Machine-learning estimates, not calculations

formula  system  method  complex binding energy with E_F at the host's own trapped hole's level [eV]
monoclinic HfO2  F_O-Cu_i pair  ML-predicted HSE06  -0.9